Estimates, from a fitted model

# ML-estimated band gap [eV]; ML-estimated volume per atom [Å³ per atom]; ML-estimated Debye temperature Θ_D [kelvin]; ML-estimated formation enthalpy [eV/atom]
KSbS2Cl8 | 2.73, 28.2, 160, -0.85
Yb0.05Ho0.95P3O9 | 7.92, 13.71, 420, -2.87
Sb4PbO11 | 3.42, 12.51, 390, -1.54
CsScS2O6 | 5.46, 16.54, 300, -2.23
GaZnInS4 | 3.22, 22.4, 290, -0.90
LiCaPS4 | 3.71, 21.5, 320, -1.27
Rb3Ga3Si7Te20 | 1.32, 33.6, 160, -0.45
In1.9Ga0.1Se3 | 1.80, 28.1, 180, -0.64
NaAl(IO3)4 | 4.39, 14.69, 260, -0.90
Mg2AgErSe4 | 2.17, 24.6, 220, -1.41
Li6Mg4Sn3Se13 | 2.38, 25.4, 240, -1.10
SrAlInS4 | 3.59, 24.7, 280, -1.48
YAgO2 | 3.69, 16.37, 300, -2.53
Zn3SiP2O10 | 6.05, 11.87, 460, -2.45
Co4TeI6 | 2.21, 30.5, 130, -0.28
TlLu0.4Y0.6Se2 | 1.45, 28.0, 190, -1.49
CsHg4Al5Te12 | 1.65, 32.7, 150, -0.51
O4Sn2Zr | 2.32, 16.75, 280, -2.37
Rb2Ta6AuCl18 (space group #148) | 1.20, 24.2, 170, -1.50
Na8TeN2 | 1.66, 21.4, 310, -0.38
CoGe2(ON)2 (space group #12) | 2.75, 12.30, 480, -0.94
Rb5.64K0.36PS5Cl | 3.22, 32.0, 170, -1.39
Ag3F6Li3O6W2 | 3.65, 12.28, 240, -2.14
Zn3S1.5Se0.5O | 2.68, 17.43, 340, -1.23